- Ca₂Pd₃Pr [Cmmm], (131) surface: an ML model of the study of adsorption in HSE06 (starting from r2SCAN's structures) HSE06 adsorption energy of H₂O -0.7 eV
- Ca₂CuLiS₂Se [R3m], Cu–Se exchange defect, charge: 0: ML-r2SCAN formation energy of a pair of neighbouring anti-site defects 4.4 eV
- LiTl2CrF6 [P21], Sr on Tl's site, in the growth that favours it most: ML-r2SCAN with HSE06 band edges (remark: further charges may be stable) defect formation energy with EF halfway between the VBM and CBM 0.7 eV
- LaO₃Sc [R-3c], Zn_Sc, growth conditions most conducive to defect formation: ML-r2SCAN with HSE06 band edges (remark: further charges may be stable) defect formation energy with EF halfway between the VBM and CBM -0.5 eV